Estimates for ideal, clean interfaces

At the ML-predicted r²SCAN+rVV10 level, NbIr3(100) grown on BaMoO3(100) shows a work of separation of 4.12 J/m².

According to ML-predicted r²SCAN+rVV10, Yb(100) grown on Pd4Se(110) has a work of separation of 3.47 J/m².

At the ML-predicted r²SCAN+rVV10 level, YF3(101) grown on PbI2(0001) [4H polytype] shows a work of separation of 0.19 J/m².

According to ML-predicted r²SCAN+rVV10, P6/mmm MgB2(0001) on 4H SiC(0001)A (remark: this method failed a lab check: work of separation) has a work of separation of 4.83 J/m².

At the ML-predicted r²SCAN+rVV10 level, Fm-3m ScB12(111) on P63mc CdSe(0001)A (remark: this method failed a lab check: work of separation) shows a work of separation of 1.16 J/m².

According to ML-predicted r²SCAN+rVV10, HfB2(11-20) grown on YZn(100) has a work of separation of 3.66 J/m².

According to ML-predicted r²SCAN+rVV10, Pm-3m RuAl(110) on R-3m RbHoSe2(10-14) (remark: this method failed a lab check: work of separation) has a work of separation of 1.29 J/m².

At the ML-predicted r²SCAN+rVV10 level, the Cu(111)/VC(110) (rock salt structure) interface (remark: this method has passed no lab check, and failed one on pairs that react) shows a work of separation of 3.71 J/m².